{"formula": "amorphous Te0.8In0.13Zr0.07", "xc": "ML-r2SCAN+rVV10", "remark": "a learned potential made the glass", "E_form [eV atom⁻¹]": -0.14}
{"formula": "MgTi2O5 (magnesium dititanate)", "sg": "P21, monoclinic", "case": "(001) slab", "xc": "ML-r2SCAN meta-GGA", "surface energy σ [J m-2]": 1.03}
{"formula": "bilayer SbTe2", "xc": "ML-r2SCAN+rVV10", "remark": "this method failed a lab check", "energy per unit area required to separate the layers [J m-2]": 0.362}
{"formula": "stack with a mixed oxide of gallium (50%) and radium (50%) between amorphous SiO2 and amorphous HfO2", "xc": "ML-r2SCAN meta-GGA", "remark": "a learned potential made the glass; this method failed a lab check; the HfO2 is largely crystalline", "gate threshold voltage shift [V]": -0.662}
{"formula": "amorphous Sn0.75Ti0.21Hf0.04Ox", "xc": "ML-r2SCAN+rVV10", "remark": "a learned potential made the glass", "E_form [eV atom⁻¹]": -2.15}
{"formula": "La3YMg4", "sg": "P4/mmm", "case": "(103) surface", "xc": "ML-r2SCAN meta-GGA", "surface energy σ [J m-2]": 0.90}
{"formula": "CrPt8", "sg": "I4/mmm, tetragonal", "case": "(110) slab", "xc": "ML-r2SCAN meta-GGA", "surface energy σ [J m-2]": 1.94}
{"formula": "BaHfSe2S", "sg": "Pnma", "xc": "ML-evGW0", "predicted band-gap energy [eV]": 1.88}
{"formula": "amorphous silicon magnesium oxynitride (Si0.77Mg0.23O0.795N0.65)", "xc": "ML-r2SCAN+rVV10", "remark": "a learned potential made the glass", "E_form [eV atom⁻¹]": -2.06}
{"formula": "sodalite-type Mg4P6N12S", "case": "antisite S on the N sublattice (SN), at the defect's most favorable μ limit", "xc": "ML-r2SCAN with HSE06 band edges", "remark": "further charges may be stable", "formation energy (E_F = E_g/2) [eV]": 2.68}
{"formula": "Ti5RhZn4", "sg": "P4/mmm, tetragonal", "case": "one rhodium and one zinc atom with their lattice sites swapped, charge: 0", "xc": "ML-r2SCAN meta-GGA", "formation energy of a close antisite pair [eV]": 0.07}
{"formula": "Ti8In6Ga2Ge6Te31", "sg": "P1, triclinic", "xc": "ML-r2SCAN+rVV10", "plasma frequency [eV]": 0.60}
{"formula": "MgB9N", "sg": "R-3m, rhombohedral", "case": "C-for-N substitution (CN)", "xc": "ML-r2SCAN with HSE06 band edges", "remark": "further charges may be stable", "trap level E_t − E_v (+/0) [eV]": 0.35}
{"formula": "CdZn2S3", "sg": "Pm-3m, cubic", "case": "(210) slab, from the bulk band edges", "xc": "ML-r2SCAN+rVV10", "ionization potential (IP) [eV]": 5.94}
{"formula": "TiWO4", "sg": "P-6m2, hexagonal", "xc": "ML-r2SCAN meta-GGA", "electron-phonon resistivity at 300 K [μΩ·cm]": 50}
{"formula": "Ba2MgZn3As4", "sg": "P42/mcm, tetragonal", "xc": "ML-r2SCAN meta-GGA", "electron effective mass [m_e]": 0.265}
{"formula": "Ca3Zr4Pb3Br14Cl10", "sg": "P21/c", "xc": "ML-r2SCAN+rVV10", "electron effective mass [m_e]": 7.8}
{"formula": "a-La-Si-Al-O-N (cation ratio La:Si:Al = 46:30:24, N/(N+O) = 0.05)", "xc": "ML-r2SCAN meta-GGA", "remark": "a learned potential made the glass", "E_form [eV atom⁻¹]": -3.28}
{"formula": "cubic GaN(110)/CdSnP2(110) interface", "xc": "ML-r2SCAN+rVV10 with HSE06 band edges", "valence band offset (GaN relative to CdSnP2) [eV]": -1.22}
{"formula": "ScAlO3(100)/LiPd(0001) interface", "xc": "ML-r2SCAN+rVV10", "remark": "this method failed a lab check", "work per unit area to separate the interface into two free surfaces [J m-2]": 1.77}
{"formula": "amorphous Al0.68Ca0.32O1.34", "xc": "ML-r2SCAN meta-GGA", "remark": "a learned potential made the glass", "static dielectric constant": 9.6}
{"formula": "La8Co3Pd2", "sg": "C2/m", "xc": "ML-r2SCAN meta-GGA", "E_f [eV atom⁻¹]": -0.19}
{"formula": "amorphous Sb0.56Te0.31Ge0.13", "xc": "ML-r2SCAN+rVV10", "remark": "a learned potential made the glass", "Young modulus [GPa]": 28.3}
{"formula": "amorphous As73W13Al14 oxide", "xc": "ML-r2SCAN+rVV10", "remark": "a learned potential made the glass", "Young modulus [GPa]": 43.7}